Rough figures, taken from calculations and perturbed at random

- corundum (Al2O3), complex of Cl on the O site and a H atom at an interstitial site: approximate HSE06 (remark: a lower state of Cl_O–H_i(+3) may be missing) binding energy evaluated at the valence band's top 0.72 eV
- germanium, N substituting for Ge directly beside the B-on-Ge substitution: approximate HSE06 association energy for B_Ge(-1) + N_Ge(-1) + 2 e⁻ → B_Ge–N_Ge(-4) -0.5 eV
- 2H-WS2 (P63/mmc), complex of oxygen at a sulfur site and a rhenium atom occupying a tungsten site: approximate HSE06 (remark: the donor level of Re_W is probably too deep) stabilization energy of the pair in O_S(0) + Re_W(0) → O_S–Re_W(0) -0.41 eV
- HfSiO4 (I41/amd), Al substituting for Si paired with B occupying one Si site at nearest-neighbour distance: approximate HSE06 (remark: Al_Si–B_Si can rearrange into a lower defect) E_B (neutral) 0.6 eV
- Cu2O (Pn-3m), Mg_Cu substitutional defect and substitutional N on the O site on neighbouring sites: approximate HSE06 (remark: Mg_Cu–N_O(+1) has rearranged away from the named sites) binding energy (positive if they attract) (Mg_Cu(+1) + N_O(0) → Mg_Cu–N_O(+1)) 0.7 eV
- rhombohedral perovskite LaAlO3, single Sr atom replacing La in the first coordination shell of a vacancy left by a missing La atom: approximate HSE06 complex binding energy, Sr_La(-1) + v_La(-3) → Sr_La–v_La(-4) -0.56 eV
- crystalline InGaZnO4, with Ga and Zn ordered in rows, Al atom occupying a Ga site paired with an extra, interstitial O atom: approximate HSE06 binding energy (positive if they attract) (Al_Ga(0) + O_i(+1) → Al_Ga–O_i(+1)) 0.46 eV
- Hf0.5Zr0.5O2 in hafnia's polar orthorhombic form, with Hf and Zr in alternate (001) planes, Al_Zr-Al_Zr complex: approximate HSE06 (remark: the host may rearrange around Al_Zr–Al_Zr(0)) binding energy (attraction positive) for Al_Zr(0) + Al_Zr(0) → Al_Zr–Al_Zr(0) 1.53 eV